formula; symmetry; method; result
orthorhombic In2RuMg8; #71; ML-r2SCAN; unscreened free-electron (Drude) plasma energy 4.57 eV
monoclinic CsSb2; #12; ML-r2SCAN+SOC; linear spin-splitting coefficient for holes 0.0000 eV Å
monoclinic La2O6Se; #15; ML-r2SCAN shifted to the HSE06 gap; Abbe no. 46.2
orthorhombic WHfBaO6; #33; ML-r2SCAN; cohesive energy 6.83 eV atom⁻¹
hexagonal MoAu5Co4; #186; ML-r2SCAN; predicted energy gap including spin-orbit interaction 0.00 eV
orthorhombic Co5AlMn3La4O23; #23; ML-r2SCAN+U; d ln μ/d ln V of the magnetic moment μ 0.64
triclinic Sn2MgSr3O8; #2; ML-r2SCAN; phonon contribution to the Helmholtz free energy (T = 600 K) -74 meV/atom
triclinic Cs2GeSe3; #2; ML-r2SCAN+rVV10 and r2SCAN; hole polaron effective mass 5.7 m_0
tetragonal Sn4In7SI27; #139; ML-r2SCAN+rVV10; specific heat at constant volume at 298 K 0.201 J g⁻¹ K⁻¹
orthorhombic AlCrHf; #38; ML-r2SCAN; transverse sound velocity 3.06 km s⁻¹
hexagonal Ta2LiB6; #191; ML-r2SCAN; vl 7.80 km s⁻¹
Fm-3m LiCl(100) on Cmc21 Bi2GeO5(100), fit 2; -; ML-r2SCAN+rVV10 with HSE06 band edges; conduction band offset of LiCl with respect to Bi2GeO5 4.30 eV